Surrogate-model predictions

Within estimated HSE06, a Li_Hf substitution beside substitutional Al on the Hf sublattice in monoclinic HfO2 is found to have a binding energy of the complex formed via Al_Hf(0) + Li_Hf(0) → Al_Hf–Li_Hf(0) of 1.38 eV. P on the O sublattice with the Li interstitial as its nearest neighbour in α-quartz SiO2 was studied in estimated HSE06, where its Fermi-level-dependent binding energy at mid-gap equals 1.3 eV. Be on the Si sublattice adjacent to the Sb-on-Si substitution in diamond cubic Si (Fd-3m) was studied in estimated HSE06, where its neutral binding energy equals 2.28 eV. Within estimated HSE06, a nearest-neighbor pair of a vacant Ga site and a vacancy on the Ga site in β-Ga2O3 is found to have a stabilization energy of the pair in v_Ga(-2) + v_Ga(-2) → v_Ga–v_Ga(-4) of -0.24 eV. A C interstitial paired with a Fe interstitial in α-Al2O3 (R-3c) was studied in estimated HSE06, where its binding energy (positive if they attract) (C_i(0) + Fe_i(+1) → C_i–Fe_i(+1)) equals 1.44 eV. Fe substituting for Ga next to a Sr atom occupying a Ga site in wurtzite GaN was studied in ML-HSE06, where its binding energy for Fe_Ga(0) + Sr_Ga(0) → Fe_Ga–Sr_Ga(0) equals 0.41 eV. A nearest-neighbor pair of a S atom occupying an O site and an Ag_Hf substitution in Hf0.5Zr0.5O2 in hafnia's polar orthorhombic form, with Hf and Zr in alternate (001) planes was studied in surrogate HSE06, where its binding energy (positive if they attract) (Ag_Hf(-1) + S_O(+6) → Ag_Hf–S_O(+5)) equals 3.97 eV. The Ga_Ge-Fe_i complex in germanium was studied in ML-HSE06, where its binding energy (positive if they attract) (Ga_Ge(-1) + Fe_i(+1) → Ga_Ge–Fe_i(0)) equals 0.47 eV. Within surrogate HSE06, the As_Si-Cl_Si pair in 4H-SiC is found to have a binding energy of the +3 complex of -0.65 eV. Mg on Ga's site next to Ta on Ga's site in zinc-blende GaAs (F-43m) was studied in estimated HSE06, where its binding energy (positive if they attract) (Mg_Ga(-1) + Ta_Ga(0) → Mg_Ga–Ta_Ga(-1)) equals 0.07 eV. Within ML-estimated HSE06, N on the O site paired with a Mn_i interstitial in bixbyite In2O3 (Ia-3) is found to have a pair binding energy at total charge +4 of 0 eV.